Machine-learning estimates, not calculations

Crystal & Functional & Remark & Result \\
\hline
Cmce Ga(100) on R-3m SnSb2Te4(0001) & ML-r²SCAN+rVV10 & this method failed a lab check: work of separation & ideal work of separation (W_sep) 0.5 J/m2 \\
Im-3m Li(100) on a P63/mmc Zr(10-11) substrate & ML-r²SCAN+rVV10 & - & ideal work of separation (W_sep) 1.7 J/m2 \\
Pm-3m NiAl(110) on a P63/mcm Zr5Si3(0001) substrate & ML-r²SCAN+rVV10 & - & ideal work of separation (W_sep) 3 J/m2 \\
P-3c1 Mg4Nb2O9(0001) on a P63/mmc Na3Sb(0001) substrate & ML-r²SCAN+rVV10 & - & ideal work of separation (W_sep) 1.4 J/m2 \\
F-43m GaAs(110) on a P2/c ZnWO4(110) substrate & ML-r²SCAN+rVV10 & - & ideal work of separation (W_sep) 0.7 J/m2 \\
Pm-3m AuZn(100) on a Fm-3m Co2FeAl(100) substrate & ML-r²SCAN+rVV10 & - & ideal work of separation (W_sep) 3.8 J/m2 \\
Fm-3m NaCl(110) on P21/c Ca3WO6(010) & ML-r²SCAN+rVV10 & - & ideal work of separation (W_sep) 0.9 J/m2 \\
Pnma NiSi(001) on a Pm-3m Ni3Ge(100) substrate & ML-r²SCAN+rVV10 & - & ideal work of separation (W_sep) 4.7 J/m2 \\
I41/amd Sn(100) on a Pnnm FeAs2(010) substrate & ML-r²SCAN+rVV10 & this method failed a lab check: work of separation & ideal work of separation (W_sep) 1.1 J/m2 \\
F-43m BAs(110) on a R-3c LaAlO3(10-14) substrate & ML-r²SCAN+rVV10 & - & ideal work of separation (W_sep) 1.3 J/m2 \\
Ba(110)/scheelite-type LiYF4(112) & ML-r²SCAN+rVV10 & this method failed a lab check: a work of adhesion's change between two substrates & separation work 0.5 J/m2 \\
Fd-3m MgAl2O4(111) on a Pnma TlF3(010) substrate & ML-r²SCAN+rVV10 & - & ideal work of separation (W_sep) 2 J/m2 \\
P63/mmc Ti(10-11) on a R-3 ZnTiO3(0001) substrate & ML-r²SCAN+rVV10 & this method failed a lab check: work of separation & ideal work of separation (W_sep) 2.8 J/m2 \\
Ce(111) on NaCl(110) (rock salt structure) & ML-r²SCAN+rVV10 & this method failed a lab check: a work of adhesion's change between two substrates & separation work 0.8 J/m2 \\
Pm-3m SrMg(100) on a P-6m2 WN(10-10) substrate & ML-r²SCAN+rVV10 & - & ideal work of separation (W_sep) 2.2 J/m2 \\
Pm-3m FeNi3(111) on a P63/mmc PdTe(0001) substrate & ML-r²SCAN+rVV10 & - & ideal work of separation (W_sep) 2.7 J/m2 \\
Fm-3m Al(100) on R-3m Ba3Nb2O8(01-12) & ML-r²SCAN+rVV10 & this method failed a lab check: work of separation & ideal work of separation (W_sep) 0.7 J/m2 \\
Fm-3m Co(111) on a Cmcm VB(010) substrate & ML-r²SCAN+rVV10 & - & ideal work of separation (W_sep) 6.1 J/m2 \\
I4/mmm Sr4As2O(001) on a P3121 GeO2(10-11) substrate & ML-r²SCAN+rVV10 & - & ideal work of separation (W_sep) 1.7 J/m2 \\
I41/amd MoB(001) on a R-3m NaScO2(10-14) substrate & ML-r²SCAN+rVV10 & this method failed a lab check: work of separation & ideal work of separation (W_sep) 1.6 J/m2 \\
AgMg(110)/GeO2(0001) (quartz type) & ML-r²SCAN+rVV10 & this method failed a lab check: a work of adhesion's change between two substrates & separation work 0.6 J/m2 \\
P4/mmm NbIr(101) on a P4/mmm MnPt(101) substrate & ML-r²SCAN+rVV10 & - & ideal work of separation (W_sep) 4.4 J/m2 \\
Im-3m Nb(111) on an I-42d CuBSe2(101) substrate & ML-r²SCAN+rVV10 & this method failed a lab check: work of separation & ideal work of separation (W_sep) 3 J/m2 \\
Pnma NiGe(011) on a P-6m2 WC(10-11) substrate & ML-r²SCAN+rVV10 & - & ideal work of separation (W_sep) 3.1 J/m2 \\